crystal; space group; case; theory; remark; result
Ba2Be2Te13Tl4Zn3(101) surface; P21/m; -; ML-r²SCAN+rVV10; -; surface energy 0.36 J/m2
LaS6Sc3; P21/m; -; ML-r2SCAN meta-GGA; -; hole mass 0.71 m_e
Ta0.69Hf0.31O2.34 glass; -; -; ML-r²SCAN+rVV10; a learned potential made the glass; Young's modulus 105 GPa
interface of Si1−xGex (x = 0.8125) with Si1−xGex (x = 0.71875), pseudomorphic on Si(110); -; -; ML-HSE06+SOC; this method failed a lab check; hole barrier from the first layer into the second 0.10 eV
Ba3Ta2O8; C2/c; -; ML-r2SCAN meta-GGA; -; static dielectric constant 12.4
Fe7Ge7Mn3Si3(11-1) surface; P21; -; ML-BEEF-vdW, on RPBE's structures; -; adsorption energy of S by BEEF-vdW -1.50 eV
GeHo3Si4(0001) surface; P-62c; -; ML-DFT (PBEsol); -; surface energy 1.33 J/m2
ordered InAs0.25P0.75; P-43m; C substitutional on P (C_P); ML-HSE06 hybrid DFT; further charges may be stable; transition level above valence band (0/-1) 0.04 eV
AlGaK2S4; I-4; -; ML-r²SCAN+rVV10; -; mean electron effective mass 0.38 m_e
Pnnm OsP2(101) on I41/amd BaCu2O2(112); -; -; ML-r²SCAN+rVV10; this method failed a lab check; work of separation 1.93 J/m²
Zn3Co in contact with Al2O3; -; -; ML-r2SCAN meta-GGA; "a learned potential made the glass; this method failed a lab check"; effective work function 3.76 eV
BiSbOS2; C2/m; -; ML-HSE06+D3; -; electronic permittivity 9.1
Sr2LaScO5; P4/mmm; -; ML-GW (G₀W₀@r²SCAN); -; estimated band gap 4.55 eV
Te impurity in Co at T = 450 K; -; -; ML-r2SCAN meta-GGA; -; free energy of segregation to grain boundaries -0.87 eV
AuAl2(111)–1L phosphorene interface; -; -; ML-r²SCAN+rVV10 with HSE06 band edges; this method failed a lab check; electron barrier 0.42 eV
CuFe2Ge2MoO9Sr2; Pmc21; -; ML-r²SCAN+U; -; shear modulus 42.8 GPa